Approximate values from a learned model (not simulated directly)

ML-r2SCAN+rVV10 run on amorphous TaHfTiLuOx (Ta:Hf:Ti:Lu = 64:21:8:7) (remark: a learned potential made the glass) finished: tensile modulus = 103 GPa
ML-r2SCAN+rVV10 run on amorphous SnInGeOx (Sn:In:Ge = 61:20:19) (remark: a learned potential made the glass) finished: tensile modulus = 114 GPa
ML-r2SCAN+rVV10 run on amorphous Zr35Hf29Si25Al11 oxide (remark: a learned potential made the glass) finished: tensile modulus = 117 GPa
ML-r2SCAN+rVV10 run on amorphous Ge–Te–Se (13 at.% Ge, 82 at.% Te and 5 at.% Se) (remark: a learned potential made the glass) finished: tensile modulus = 18.8 GPa
ML-r2SCAN+rVV10 run on amorphous tantalum niobium yttrium oxide (Nb/(Ta+Nb+Y) = 0.1, Y/(Ta+Nb+Y) = 0.08) (remark: a learned potential made the glass) finished: tensile modulus = 90 GPa
ML-r2SCAN+rVV10 run on amorphous Sn66K14In11Zn9 oxide (remark: a learned potential made the glass) finished: tensile modulus = 100 GPa
ML-r2SCAN+rVV10 run on amorphous Ti–Si–Te (39 at.% Ti, 19 at.% Si and 42 at.% Te) (remark: a learned potential made the glass) finished: tensile modulus = 47.4 GPa
ML-r2SCAN+rVV10 run on amorphous hafnium yttrium oxide (Y/(Hf+Y) = 0.16) (remark: a learned potential made the glass) finished: tensile modulus = 145 GPa
ML-r2SCAN+rVV10 run on amorphous Ag–P–Te–Se (22 at.% Ag, 4 at.% P, 72 at.% Te and 2 at.% Se) (remark: a learned potential made the glass) finished: tensile modulus = 28.8 GPa
ML-r²SCAN run on amorphous Co–Mo–Nb–Si (39 at.% Co, 33 at.% Mo, 18 at.% Nb and 10 at.% Si) (remark: a learned potential made the glass; the modulus is about 15% above a fully relaxed glass's) finished: tensile modulus = 173 GPa
ML-r2SCAN+rVV10 run on amorphous Cu63Y32Ti5 oxide (remark: a learned potential made the glass) finished: tensile modulus = 90 GPa
ML-r2SCAN+rVV10 run on amorphous In–Ge–Te–S (18 at.% In, 28 at.% Ge, 43 at.% Te and 11 at.% S) (remark: a learned potential made the glass) finished: tensile modulus = 29.4 GPa